Surrogate-model predictions

cubic V3Si(100)/tetragonal Sr4As2O(001) interface
functional: estimated r2SCAN+rVV10
remark: this method failed a lab check: work of separation
work of separation W_sep: 2.03 J/m²

tetragonal In(101)/tetragonal CuInSe2(101) interface
functional: estimated r2SCAN+rVV10
remark: this method failed a lab check: work of separation
work of separation W_sep: 0.73 J/m²

hexagonal Zr(10-10)/tetragonal CoSn2(101) interface
functional: estimated r2SCAN+rVV10
work of separation W_sep: 2.92 J/m²

cubic MnS(100)/orthorhombic MgSiN2(100) interface
functional: estimated r2SCAN+rVV10
work of separation W_sep: 1.16 J/m²

Fd-3m ZrW2(110) on P-43m Cu3NbS4(110)
functional: estimated r2SCAN+rVV10
remark: this method failed a lab check: work of separation
work of separation W_sep: 3.22 J/m²

cubic FeNi3(111)/trigonal CaMg2As2(0001) interface
functional: estimated r2SCAN+rVV10
remark: this method failed a lab check: work of separation
work of separation W_sep: 1.57 J/m²

tetragonal CuAlTe2(001)/orthorhombic Ba2PdF6(100) interface
functional: estimated r2SCAN+rVV10
work of separation W_sep: 1.08 J/m²

cubic Ir(111)/hexagonal Hf(10-11) interface
functional: estimated r2SCAN+rVV10
work of separation W_sep: 5.9 J/m²